# Values estimated by a neural network for known or invented materials

Formula & Space group & Functional & Result \\
\hline
V2Ir & #15 & ML-r2SCAN meta-GGA & bulk elastic modulus 264 GPa \\
Mn2Ag7Te8 & #166 & ML-r2SCAN meta-GGA & predicted E_gap 0.00 eV \\
amorphous Ge20Te67Se13 & - & an ML model of a learned potential & mass density 5.18 g cm⁻³ \\
MoO3 & #14 & ML-HSE06, on the structure from r2SCANh & HSE06 electronic dielectric constant 5.07 \\